Surrogate-model predictions

* diamond, complex of Cl substituting for C and a Cu interstitial: surrogate HSE06 binding energy of the complex formed via Cl_C(-1) + Cu_i(-1) → Cl_C–Cu_i(-2) 3.43 eV
* monoclinic HfO2, Cr interstitial immediately neighbouring Cr at an interstitial site: estimated HSE06 stabilization energy of the pair in Cr_i(-1) + Cr_i(-1) → Cr_i–Cr_i(-2) 0.51 eV
* silicon, interstitial Li next to interstitial Na: ML-predicted HSE06 (remark: shallow levels aren't counted) transition level above valence band (+2/0) 0.98 eV
* monoclinic ZrO2, B_Zr-Ta_Zr pair: ML-HSE06 binding energy (positive if they attract) (B_Zr(+2) + Ta_Zr(+1) → B_Zr–Ta_Zr(+3)) -0.06 eV
* α-Al2O3, F substituting for O directly beside an interstitial Cu atom: ML-HSE06 binding energy of the -2 complex 1.68 eV
* 3C-SiC, S_Si-N_i pair: ML-predicted HSE06 complex binding energy, S_Si(+1) + N_i(-1) → S_Si–N_i(0) 1.85 eV
* wurtzite GaN (space group P63mc), Sb at a Ga site next to Se at a N site: ML-HSE06 energy gain upon Sb_Ga(+2) + Se_N(+1) + 2 e⁻ → Sb_Ga–Se_N(+1) -0.71 eV
* In2O3 (space group Ia-3), interstitially diffusing N [-1], bixbyite: ML-r2SCAN activation energy for migration 1.73 eV
* alpha-quartz SiO2, N on O's site next to interstitial Cu: ML-predicted HSE06 pair binding energy (N_O(-1) + Cu_i(-1) → N_O–Cu_i(-2)) -0.25 eV